A fitted model's guesses for possibly hypothetical materials (not calculations):

Crystal & Symmetry & Theory & Remark & Highest zone-center phonon frequency [cm⁻¹] \\
\hline
F12MgSb2 & P-1 & ML-r²SCAN+rVV10 & without LO-TO splitting & 709 \\
SiTe2 & Fmmm & ML-r²SCAN+rVV10 & without LO-TO splitting & 417 \\
Br2FeH12O4Sn4 & P21/c & ML-r²SCAN+rVV10 & without LO-TO splitting & 3561 \\
PbTi3O7 & C2/c & ML-HSE06 & without LO-TO splitting & 846 \\